Estimates, from a fitted model

# ML-estimated band gap [electron volts]; ML-estimated formation energy [eV/atom]; ML-estimated static dielectric constant; ML-estimated atomic volume Ω [Å³]; ML-estimated heat conductivity [W/(m K)]
CdGaSb0.8As0.2S 1.18 -0.49 13 25.9 3.0
CuSbPbS0.68Se2.32 0.93 -0.35 44 24.9 0.52
Li4PbI6 3.02 -1.1 15 31.8 0.39
Al1.9Ag0.1Se2.85 2.96 -1.1 9 24.7 1.6
In0.36Ga0.64NO0.05 2.19 -0.51 11 12.69 23
Hf0.1Zr0.9S2 1.77 -1.8 31 22.6 5.9
Ni0.88Nb0.12O 3.06 -1.5 12 9.76 7.3
CsAg2BiSe3 1.14 -0.52 25 29.1 0.21
SrMg2As2 (P-3m1, No. 164) 1.68 -1.1 13 25.0 5.7
Ti2GePbSe6 0.70 -0.9 26 24.0 0.9
Ga1.9Cu0.1Se2.85 2.01 -0.78 11 24.4 2.1
CsHf0.4W1.6O6 3.52 -2.5 22 15.74 1.5
NaHoP2H2O8 7.37 -2.6 7.8 11.40 1.6
Ba3V3BrO10 2.88 -2.9 10 17.35 1.6
HgP2Se4 (Fd-3m, No. 227) 1.86 -0.19 14 25.7 1.1
Mg0.7Hg0.3As2Se4 1.41 -0.38 27 25.0 0.8